Machine-learning estimates, not calculations

Formula & Functional & Remark & Work of separation [J/m²] \\
\hline
Cu2SnTe3(101) on a Cs2PtCl6(111) substrate & ML-r2SCAN+rVV10 & this method failed a lab check: work of separation & 0.4 \\
Co$_2$MnSi (110) deposited on ZrB$_2$ (0001) & ML-r2SCAN+rVV10 & - & 4.6 \\
Ga$_2$Se$_3$ (010) deposited on NaTmS$_2$ (10$\bar{1}$4) & ML-r2SCAN+rVV10 & - & 0.6 \\
Ba$_3$V$_2$O$_8$ (0001) deposited on HfS$_2$ (0001) & ML-r2SCAN+rVV10 & - & 0.3 \\
SiGe (110) deposited on Ge (100) & ML-r2SCAN+rVV10 & - & 1.9 \\
Pt$_3$Si (11$\bar{1}$) deposited on SnSe (100) (Pnma) & ML-r2SCAN+rVV10 & this method failed a lab check: work of separation & 1.3 \\
Fm-3m Cu(111) on P-4m2 AlGaAs2(100) [zincblende (110)] & ML-r2SCAN+rVV10 & this method failed a lab check: work of separation & 1.7 \\
Hf$_2$Si (001) deposited on TiW (110) [bcc (110)] & ML-r2SCAN+rVV10 & - & 4.1 \\
NiSb$_2$ (101) deposited on TiN (100) & ML-r2SCAN+rVV10 & - & 1 \\
ZnO$_2$H$_2$ (001) deposited on CdP$_2$ (010) & ML-r2SCAN+rVV10 & - & 0.6 \\
cubic NbN (100) deposited on RuO$_2$ (110) & ML-r2SCAN+rVV10 & - & 3.4 \\
Ti$_3$Al (0001) deposited on YH$_2$ (111) & ML-r2SCAN+rVV10 & - & 2.3 \\
Nb$_3$Se$_4$ (11$\bar{2}$0) deposited on BaTe (100) & ML-r2SCAN+rVV10 & this method failed a lab check: work of separation & 0.4 \\
PtIn$_2$ (110) deposited on Ti$_6$O (10$\bar{1}$0) & ML-r2SCAN+rVV10 & - & 3.2 \\
interface between Rh (111) and fluorite-type NiSi$_2$ (111) & ML-r2SCAN+rVV10 & this method has passed no lab check, and failed one on pairs that react & 4.3 \\
interface between Y (0001) and ζ-Fe2N-type Mo$_2$C (110) & ML-r2SCAN+rVV10 & this method has passed no lab check, and failed one on pairs that react & 3.6 \\
SrNb$_4$O$_6$ (001) deposited on LiPd (0001) & ML-r2SCAN+rVV10 & - & 1.8 \\
P21212 Pd7Se4(010) on P4/mmm MnPt(110) & ML-r2SCAN+rVV10 & - & 2.6 \\
tetragonal YSi$_2$ (001) deposited on TiTc (100) & ML-r2SCAN+rVV10 & - & 4.7 \\
Al(111) on TiSi2(001) (C49 structure) & ML-r2SCAN+rVV10 & this method has passed no lab check, and failed one on pairs that react & 2.1 \\
FeNi$_3$ (100) deposited on Hf$_3$Si$_2$ (110) & ML-r2SCAN+rVV10 & - & 4.4 \\
I-4 Ni3P(110) on Fm-3m NaI(110) & ML-r2SCAN+rVV10 & this method failed a lab check: work of separation & 0.6 \\
Zr$_2$Ni (101) deposited on KLaTe$_2$ (0001) & ML-r2SCAN+rVV10 & this method failed a lab check: work of separation & 0.4 \\
TiH$_2$ (112) deposited on Ni$_2$In$_3$ (10$\bar{1}$0) & ML-r2SCAN+rVV10 & - & 2.6 \\